Surrogate-model predictions

| compound | space group | system | theory | result |
|---|---|---|---|---|
| monoclinic HfO2 | - | nearest-neighbor pair of a missing hafnium atom and substitutional barium on the hafnium sublattice | ML-estimated HSE06 | complex binding energy for total charge -4 1.51 eV |
| zinc-blende AlAs | F-43m | single Te atom replacing As immediately neighbouring an interstitial Cr atom | surrogate HSE06 | neutral complex dissociation energy 0.22 eV |
| zinc-blende GaAs | - | F_i-F_i pair | ML-predicted HSE06 | neutral-state association energy 1.24 eV |
| hexagonal GaN | - | first-neighbour pair formed by the Ca_Ga substitutional defect and one K atom in an interstitial position | ML-estimated HSE06 | binding energy (positive if they attract) (Fermi level at the conduction band's bottom) 0.64 eV |
| orthorhombic Si2N2O | - | calcium atom occupying a silicon site paired with a Se_N substitution | surrogate HSE06 | binding energy, neutral complex from neutral partners 5.45 eV |
| 3C-SiC | - | As substituting for C adjacent to substitutional P on the Si site | surrogate HSE06 | energy released by the reaction As_C(+1) + P_Si(+1) + e⁻ → As_C–P_Si(+1) -0.16 eV |
| wurtzite AlN | P63mc | complex of Br in place of one N atom and a N_i interstitial | ML-estimated HSE06 | binding energy when E_F lies at mid-gap 1.56 eV |
| InGaZnO4 | P2/m | complex of Zn substituting for Ga and a K_i interstitial, an ordered alloy | estimated HSE06 | pair binding energy for a Fermi level at the valence band's top 0.11 eV |
| α-Al2O3 | - | Ta on Al's site next to interstitial Li | ML-predicted HSE06 | binding energy (positive if they attract) (Ta_Al(+2) + Li_i(+1) → Ta_Al–Li_i(+3)) -0.73 eV |
| low quartz (SiO2) | - | Ca_Si-Li_Si complex | ML-HSE06 | charge-neutral pair binding energy 4.09 eV |
| zinc-blende InP | F-43m | substitutional F on the P site paired with an extra Be atom between lattice sites at nearest-neighbour distance | ML-estimated HSE06 | complex binding energy with E_F at mid-gap 0.37 eV |
| β-Si3N4 | P63/m | P_Si-C_i complex | estimated HSE06 | binding energy of the +3 complex -1.31 eV |
| Si-I | - | nearest-neighbour pair of interstitial Cu and one Mn atom in an interstitial position | ML-HSE06 | binding energy (positive if they attract) (Cu_i(+1) + Mn_i(+1) → Cu_i–Mn_i(+2)) 0.1 eV |
| rhombohedral LaAlO3 | - | complex of substitutional In on the Al site and one B atom in place of a host La atom at nearest-neighbour separation | surrogate HSE06 | binding energy (Fermi level at the conduction band's bottom) 0.58 eV |
| bixbyite Sc2O3 | - | complex of the Na_i defect and a single F atom replacing O at nearest-neighbour separation | surrogate HSE06 | pair binding energy at total charge +2 -0.22 eV |
| bixbyite In2O3 | Ia-3 | In interstitial with La on the In sublattice as its nearest neighbour | ML-predicted HSE06 | complex binding energy for total charge +3 0.48 eV |
| cubic Y2O3 | Ia-3 | complex of S at an O site and interstitial Co | surrogate HSE06 | binding energy (positive if they attract) (S_O(+4) + Co_i(+3) → S_O–Co_i(+7)) -2.65 eV |
| A-La2O3 | - | S_O substitution beside F replacing an O atom | ML-HSE06 | binding energy for all-neutral constituents 0.22 eV |
| germanium | - | nearest-neighbor pair of a Cr_i interstitial and Sn on the Ge site | estimated HSE06 | pair binding energy at total charge +1 0.08 eV |
| β-Ga2O3 | - | Te substituting for O as a nearest neighbour of the Ga_i defect | ML-estimated HSE06 | E_B (neutral) 0.47 eV |
| wurtzite ZnO | - | niobium substituting for zinc beside arsenic substituting for oxygen | surrogate HSE06 | binding energy of the +2 complex 1.97 eV |
| cubic BN | - | vacancy of N next to interstitial Ni | surrogate HSE06 | charge-conserving binding energy for v_N(-1) + Ni_i(0) → v_N–Ni_i(-1) 4.28 eV |
| antiferrodistortive SrTiO3 | - | substitutional Sb on the Ti sublattice next to interstitial Na | ML-estimated HSE06 | binding energy (positive if they attract) (Fermi level at the conduction band's bottom) -0.1 eV |
| monoclinic ZrO2 | - | complex of a Cr_i interstitial and a Mn_i interstitial | ML-estimated HSE06 | stabilization energy of the pair in Cr_i(+2) + Mn_i(+2) → Cr_i–Mn_i(+4) -0.38 eV |
| anatase TiO2 | - | Sc on Ti's site next to Y on Ti's site | ML-predicted HSE06 | binding energy of the neutral pair 0.45 eV |
| SiGe, ordered as zinc blende (the real alloy is random) | - | N on Ge's site next to Sn on Ge's site | ML-predicted HSE06 | binding energy of the neutral pair 0.23 eV |
| ZrSiO4 | I41/amd | K in place of one Si atom paired with Sr at a Zr site | ML-HSE06 | neutral binding energy 1.89 eV |
| Cu2O | Pn-3m | Mg_Cu-Y_Cu complex | surrogate HSE06 | Fermi-level-dependent binding energy at the conduction band's bottom 0.02 eV |
| Hf0.5Zr0.5O2 in hafnia's polar orthorhombic form, with Hf and Zr in alternate (001) planes | - | 1NN complex of La occupying one Hf site with the Ga-on-Hf substitution | estimated HSE06 | energy released by the reaction Ga_Hf(0) + La_Hf(0) → Ga_Hf–La_Hf(0) 1.11 eV |